Calculated results with some random noise added

We ran approximate HSE06 on the La_Hf-Sr_Hf pair in polar orthorhombic HfO2 and found that its fixed-charge binding energy for La_Hf(-1) + Sr_Hf(-2) → La_Hf–Sr_Hf(-3) is -0.07 eV. When a single Mg atom replacing Si and Cl occupying one C site side by side in 4H-SiC is calculated with approximate HSE06, the defect-pair binding energy for Cl_C(+1) + Mg_Si(-2) → Cl_C–Mg_Si(-1) is 2.48 eV. We ran approximate HSE06 on the S-on-O substitution and a single Ga atom replacing Si side by side in α-quartz SiO2 (remark: Ga_Si–S_O(+3) has rearranged away from the named sites; Ga_Si–S_O(+3) may not be converged; S_O(+2) may not be converged; the host may rearrange around S_O(+2)) and found that its binding energy associated with Ga_Si(+1) + S_O(+2) → Ga_Si–S_O(+3) is 4.68 eV.